Machine-learning estimates, not calculations

W₂B(211) [I4/mcm] covered by W(100) [Im3̄m] by ML-r2SCAN+rVV10 => work of separation 5.9 J/m²
Im-3m W(110) on R-3m KPrS2(10-14) by ML-r2SCAN+rVV10 (remark: this method failed a lab check: work of separation) => work of separation 1.3 J/m²
InP(111)B [F4̄3m] covered by Ge₂Sb₂Te₅(0001) [P3̄m1] by ML-r2SCAN+rVV10 => work of separation 0.4 J/m²
CsPbCl₃(100) [Pm3̄m] covered by LaRh(010) [Cmcm] by ML-r2SCAN+rVV10 (remark: this method failed a lab check: work of separation) => work of separation 1.1 J/m²